Rough figures, taken from calculations and perturbed at random

[approximate HSE06] crystalline InGaZnO4, with Ga and Zn ordered in rows, O interstitial and Sn substituting for In side by side: pair binding energy at total charge +1 = -0.17 eV
[approximate HSE06] monoclinic ZrO2, nearest-neighbor pair of a H_i interstitial and calcium at a zirconium site: binding energy for E_F pinned at mid-gap = 0.7 eV
[approximate HSE06] bulk 2H-WS2, C_S-V_W complex: energy lowering upon pairing, C_S(-1) + v_W(-1) → C_S–v_W(-2) = 0.76 eV
[approximate HSE06] hexagonal BN, C on B's site next to C on N's site: charge-conserving binding energy for C_B(+1) + C_N(-1) → C_B–C_N(0) = 3.02 eV
[approximate HSE06] polar orthorhombic HfO2, vacancy on the O sublattice immediately neighbouring a single Al atom replacing Hf: binding energy (positive if they attract) (Al_Hf(-1) + v_O(+2) → Al_Hf–v_O(+1)) = 1.39 eV
[approximate HSE06] zinc-blende ZnS, Cl_S-H_i complex: fixed-charge binding energy for Cl_S(+1) + H_i(-1) → Cl_S–H_i(0) = 0.67 eV
[approximate HSE06] Hf0.5Zr0.5O2 in hafnia's polar orthorhombic form, with Hf and Zr in alternate (001) planes, W replacing a Hf atom beside C replacing an O atom: fixed-charge binding energy for C_O(-2) + W_Hf(0) → C_O–W_Hf(-2) = 1.19 eV
[approximate HSE06] zinc-blende GaAs, complex of O substituting for As and H at an interstitial site at nearest-neighbour separation: binding energy for O_As(+1) + H_i(+1) → O_As–H_i(+2) = 0.85 eV